Estimated by a model fitted to DFT

Task: estimate the ML-predicted hybrid DFT (HSE06) result for the Se-Ga pair (Se$_\text{O}$–Ga$_\text{Al}$) in theta-Al$_2$O$_3$ (remark: shallow levels aren't counted).
Answer: transition level above valence band (+2/+1) 0.95 eV

Task: estimate the ML-predicted hybrid DFT (HSE06) result for the H-B pair (H$_\text{i}$–B$_\text{Hf}$) in monoclinic HfO$_2$ [#14] (remark: shallow levels aren't counted).
Answer: transition level above valence band (0/-2) 4.17 eV

Task: estimate the ML-predicted hybrid DFT (HSE06) result for the Pd-As pair (Pd$_\text{Si}$–As$_\text{Si}$) in diamond cubic Si [#227] (remark: shallow levels aren't counted).
Answer: transition level above valence band (0/-1) 1.02 eV

Task: estimate the ML-estimated hybrid DFT (HSE06) result for the N-Se pair (N$_\text{i}$–Se$_\text{N}$) in wurtzite GaN (remark: shallow levels aren't counted).
Answer: transition level above valence band (+4/+2) 0.06 eV

Q: What does ML-estimated hybrid DFT (HSE06) give for the Se-Ga pair (Se$_\text{Si}$–Ga$_\text{Si}$) in 4H-SiC [#186] (remark: shallow levels aren't counted)?
A: The transition level above valence band (0/-1) is 2.62 eV.

Q: What does ML-predicted hybrid DFT (HSE06) give for the Li-F pair (Li$_\text{i}$–F$_\text{i}$) in β-Ga$_2$O$_3$ [#12] (remark: shallow levels aren't counted)?
A: The transition level above valence band (+1/0) is 0.85 eV.